compound, symmetry, case, theory, remark, result
Y2PtRh3Ge4, Pmm2, -, ML-r2SCAN, -, estimated bandgap energy 0.00 eV
Ba3LaPd2O9, C2/c, -, ML-HSE06, -, estimated bandgap energy 0.00 eV
NbZn3–ZnO (0001) interface, -, -, ML-r2SCAN with HSE06 band edges, this method failed a lab check, n-type SBH -0.15 eV
(110)-oriented RbLaCu2Sb2S6 surface, Pmn21, -, an ML model of the study of adsorption in HSE06 (starting from r2SCAN+rVV10's structures), -, CO adsorption energy (HSE06) -0.56 eV
Zn3Ta2O8, Cmce, -, ML-r2SCANh, -, ε∞ 3.63
SrAg6P2, P4/mmm, -, ML-r2SCAN, -, estimated bandgap energy 0.00 eV
CaSrAu6, P4/mmm, -, ML-r2SCAN, -, formation enthalpy -0.53 eV/atom
Mo8V7WO32, P1, -, ML-r2SCAN+U+rVV10, -, estimated bandgap energy 0.64 eV
(301)-oriented BiLi3S3 surface, P212121, -, ML-r2SCAN, -, surface energy per unit area 0.37 J m-2
"BaSnO3/KTaO3, (001) orientation, at the in-plane lattice constant of SrZrO3", -, -, an ML model of a dielectric-dependent hybrid+SOC, this method failed a lab check, CBO (second layer − the first layer) 0.75 eV
Sc6SbSe3, P1, -, ML-r2SCAN, -, formation enthalpy -1.29 eV/atom
Ni(111) on BaO-ended BaZrO3(001) (cubic perovskite structure), -, -, ML-r2SCAN+rVV10 with HSE06 band edges, -, n-type SBH 1.82 eV
2L-Bi2Te2S, -, -, ML-r2SCAN+rVV10, this method failed a lab check, interlayer separation energy 0.289 J m-2
InAlS3, Cmc21, "antisite S on the In sublattice, in the growth limit that most favours this defect", ML-r2SCAN+rVV10 with HSE06 band edges, further charges may be stable, defect formation energy E^f for a mid-gap Fermi level 1.64 eV
Zr5Si3–ZnO (10-10) interface, -, -, ML-r2SCAN, -, areal energy density of the interface -1.41 J m-2
CuHg2AlTe4, Pmn21, "neutral Te vacancy, Te-rich regime", ML-r2SCAN+rVV10, -, formation enthalpy 1.71 eV
(101)-oriented LaPt3Cu2 surface, Cmmm, -, ML-r2SCAN, -, r2SCAN-calculated adsorption energy E_ads for CO -1.94 eV
"β-Al1.25Ga0.75O3/β-Al0.5Ga1.5O3, (−201) orientation, at the in-plane lattice constant of β-AlGaO3", -, -, an ML model of a dielectric-dependent hybrid+SOC, this method failed a lab check, VBO (first layer − the second layer) -0.27 eV
MoAg5, P4/mmm, -, ML-r2SCAN, -, bulk modulus 117 GPa
VPd5Cu4, Pmma, -, ML-r2SCAN, -, modulus of rigidity 58 GPa
Sr3Ga2O6, P21, temperature: 300, ML-r2SCAN+rVV10, -, r2SCAN-BTE orientationally averaged lattice thermal conductivity at 300 K in the isotopically pure limit 1.49 W m-1 K-1
Ir (111) deposited on C40-structured VSi2 (0001), -, -, ML-r2SCAN+rVV10, this method failed a lab check, work of separation (WoS) 5.18 J m-2
CaLaAuSe3, Cmcm, -, ML-r2SCAN, -, orientation-averaged linear expansion coefficient α(300 K) 17.0 10⁻⁶/K
amorphous La48Si27Al25 oxide, -, -, ML-r2SCAN, a learned potential made the glass, ΔE_form -3.41 eV/atom
amorphous Se54Al40Ti6 oxide, -, -, an ML model of a learned potential, -, mass density 3.31 g/cm3
S39Te23Ge19Si12Ga7 glass, -, -, ML-r2SCAN+D3, a learned potential made the glass, ΔE_form -0.31 eV/atom
"P63/mmc K3P(0001) on F-43m GaAs(110), fit 2", -, -, ML-r2SCAN+rVV10 with HSE06 band edges, -, VBO (film − the substrate) 0.87 eV
Ta2O5-Sc2O3 glass (molar ratio 67:33), -, -, ML-r2SCAN+rVV10, a learned potential made the glass, mass density 6.86 g/cm3
Se43Ge28Te24As5 glass, -, -, ML-r2SCAN, a learned potential made the glass, dielectric constant κ (static) 12.8
Co40Sb39S12Te9 glass, -, -, ML-r2SCAN+rVV10, a learned potential made the glass, per-atom formation energy -0.01 eV/atom
ZnNi2TeO6, Pnnm, -, ML-r2SCAN+U, -, conduction-band effective mass 0.35 m_e
PdCo5S8, F-43m, -, ML-r2SCAN, -, formation enthalpy -0.49 eV/atom